formula, symmetry, system, theory, result
trigonal RbBeNbO4, "P31c, No. 159", -, ML-r²SCAN, effective mass of a hole (m*h) 2.97 mₑ
rhombohedral Sr4AlGa3OsO12, "R32, No. 155", -, ML-r²SCAN, effective mass of a hole (m*h) 7.5 mₑ
triclinic LiMoO3F, "P1, No. 1", -, ML-r²SCAN, effective mass of a hole (m*h) 5.3 mₑ
rhombohedral AgPt2S3, "R3m, No. 160", -, ML-r²SCAN+rVV10, effective mass of a hole (m*h) 1.11 mₑ
triclinic La3Gd5O12, "P1, No. 1", -, ML-r²SCAN, effective mass of a hole (m*h) 7.2 mₑ
triclinic C12H11FO4Mo, "P-1, No. 2", -, ML-r²SCAN+rVV10, effective mass of a hole (m*h) 17.1 mₑ
monoclinic C32H32P2O3, "C2, No. 5", -, ML-r²SCAN+rVV10, effective mass of a hole (m*h) 14.2 mₑ
orthorhombic LaCTaO6, "Pna21, No. 33", -, ML-r²SCAN, effective mass of a hole (m*h) 5.0 mₑ
Sc(CO3)(O2), P-1, -, ML-r²SCAN+U+rVV10, effective mass of a hole (m*h) 6.6 mₑ
monoclinic C13H15N3O3, "Cc, No. 9", -, ML-r²SCAN+rVV10, effective mass of a hole (m*h) 11.8 mₑ
triclinic CaAl2Ga2HgSe8, "P-1, No. 2", carriers: holes, "ML-HSE06 with spin-orbit coupling where it matters, averaged at 300 K, over all directions", average hole effective mass (HSE06) 1.41 mₑ
CoMnSc2O6, P31m, -, ML-r²SCAN+U, effective mass of a hole (m*h) 5.6 mₑ
As12H10Cl2Pt2Se2, P21/c, -, ML-r²SCAN+rVV10, effective mass of a hole (m*h) 1.43 mₑ
rhombohedral SbSnN3, "R3m, No. 160", -, ML-r²SCAN+rVV10, effective mass of a hole (m*h) 1.20 mₑ
orthorhombic PdSe2O5, "Cmcm, No. 63", -, ML-r²SCAN+rVV10, effective mass of a hole (m*h) 1.79 mₑ
tetragonal CaSn2S3, "I4/mmm, No. 139", -, "ML-r²SCAN+rVV10, averaged at 300 K", average effective mass of holes 0.121 mₑ
TmMoO4Br, C2/m, -, ML-r²SCAN, effective mass of a hole (m*h) 1.13 mₑ
HgSbF7, P63/m, -, ML-r²SCAN+rVV10, effective mass of a hole (m*h) 5.1 mₑ
tetragonal RbAg3Cl4, "I-42m, No. 121", -, ML-r²SCAN+rVV10, effective mass of a hole (m*h) 1.09 mₑ
triclinic Ca9V9Bi5O39, "P-1, No. 2", -, ML-r²SCAN, effective mass of a hole (m*h) 9.3 mₑ
rhombohedral TlCd2SbO6, "R3, No. 146", -, ML-r²SCAN, effective mass of a hole (m*h) 3.5 mₑ
TlRb2NiF8, P2/m, -, ML-r²SCAN+U, effective mass of a hole (m*h) 7.8 mₑ
orthorhombic ordered ThZnSe0.75S2.25, "Pnma, No. 62", -, ML-r²SCAN, effective mass of a hole (m*h) 0.97 mₑ
triclinic Al5ZnAgSe8S, "P1, No. 1", -, ML-r²SCAN, effective mass of a hole (m*h) 2.15 mₑ
monoclinic Cs3Li5AgI3Cl12, "C2/c, No. 15", -, ML-r²SCAN+rVV10, effective mass of a hole (m*h) 3.8 mₑ
rhombohedral CaGa2S4, "R-3m, No. 166", -, ML-r²SCAN+rVV10, effective mass of a hole (m*h) 1.82 mₑ
orthorhombic Cs2FeVTe4, "Fddd, No. 70", -, ML-r²SCAN+rVV10, effective mass of a hole (m*h) 3.23 mₑ
rhombohedral ordered Al0.2Ga0.8As, "R3m, No. 160", -, ML-r²SCAN+rVV10, effective mass of a hole (m*h) 0.45 mₑ
triclinic Ag2Cr2F7, "P-1, No. 2", -, ML-r²SCAN, effective mass of a hole (m*h) 9.2 mₑ
orthorhombic SiAsCl, "Pca21, No. 29", -, ML-r²SCAN+rVV10, effective mass of a hole (m*h) 1.23 mₑ
monoclinic CaMn3O(PO4)3, "P21/m, No. 11", -, ML-r²SCAN+U, effective mass of a hole (m*h) 3.4 mₑ
CsAuBr2, R-3m, -, ML-r²SCAN+rVV10, effective mass of a hole (m*h) 2.91 mₑ